Surrogate-model predictions

SrHCl(001)/RbLuSe₂(11-20) stack | surrogate r2SCAN+rVV10 | work of separation: 0.3 J/m^2
R-3m CuInO2(11-20) on P42/mnm SnO2(110) | surrogate r2SCAN+rVV10 | work of separation: 1.7 J/m^2
NdHg(111)/VIr₃(110) stack | surrogate r2SCAN+rVV10 | work of separation: 3.7 J/m^2
VB(001)/TaSi₂(0001) stack | surrogate r2SCAN+rVV10 | work of separation: 5 J/m^2
MgPdF₆(01-12)/ilmenite-type CaSnO₃(0001) stack | surrogate r2SCAN+rVV10 | work of separation: 0.8 J/m^2
Zn(0001) on Al2SiO5(101) (andalusite structure) | surrogate r2SCAN+rVV10 (remark: this method failed a lab check: a work of adhesion's change between two substrates) | work of separation: 0.3 J/m^2
AlGaN₂(010) [wurtzite (10-10)]/rhombohedral Ga₂O₃(10-11) stack | surrogate r2SCAN+rVV10 | work of separation: 2.2 J/m^2
Ir₃Ge₇(110)/Ba₂SnO₄(001) stack | surrogate r2SCAN+rVV10 (remark: this method failed a lab check: work of separation) | work of separation: 1 J/m^2
Tm₂O₂S(01-11)/BiGaO₃(001) stack | surrogate r2SCAN+rVV10 | work of separation: 1 J/m^2
Y₃Ge₅(001)/HfW₂(100) stack | surrogate r2SCAN+rVV10 | work of separation: 3.7 J/m^2
Cmcm HfSi2(010) on R-3c InF3(10-14) | surrogate r2SCAN+rVV10 (remark: this method failed a lab check: work of separation) | work of separation: 2.7 J/m^2
Ag(001) coating on Si-terminated X1 oxyorthosilicate-structured La₂SiO₅(010) | surrogate r2SCAN+rVV10 (remark: this method failed a lab check: a work of adhesion's change between two substrates) | work of separation: 0.7 J/m^2
NbIr(110)/Pb₂ZrTiO₆(110) [perovskite (100)] stack | surrogate r2SCAN+rVV10 (remark: this method failed a lab check: work of separation) | work of separation: 2.9 J/m^2
Sn(100) coating on CuAl2-structured W₂B(101) | surrogate r2SCAN+rVV10 (remark: this method has passed no lab check, and failed one on pairs that react) | work of separation: 2.9 J/m^2
K(110) coating on matlockite-structured LaOBr(001) | surrogate r2SCAN+rVV10 (remark: this method failed a lab check: a work of adhesion's change between two substrates) | work of separation: 0.3 J/m^2
Ti₈C₅(0001)/LaPb₃(111) stack | surrogate r2SCAN+rVV10 | work of separation: 2.8 J/m^2
Th(100)/Hf₃Te₂(001) stack | surrogate r2SCAN+rVV10 | work of separation: 1.4 J/m^2
NiAl(111)/rhombohedral InSe(0001) stack | surrogate r2SCAN+rVV10 (remark: this method failed a lab check: work of separation) | work of separation: 1.3 J/m^2
Ag₃Sn(100)/NbSi₂(10-10) stack | surrogate r2SCAN+rVV10 | work of separation: 2.1 J/m^2
SrPd₅(11-21)/NiS(11-20) stack | surrogate r2SCAN+rVV10 | work of separation: 2.1 J/m^2
HfB₁₂(100)/GeAsSe(001) stack | surrogate r2SCAN+rVV10 (remark: this method failed a lab check: work of separation) | work of separation: 1.1 J/m^2
YB₁₂(100)/SrO(100) stack | surrogate r2SCAN+rVV10 (remark: this method failed a lab check: work of separation) | work of separation: 1.7 J/m^2
BaZrN₂(001)/NaF(100) stack | surrogate r2SCAN+rVV10 | work of separation: 0.4 J/m^2
Ho₂O₃(110)/rhombohedral LaAlO₃(10-14) stack | surrogate r2SCAN+rVV10 | work of separation: 1.9 J/m^2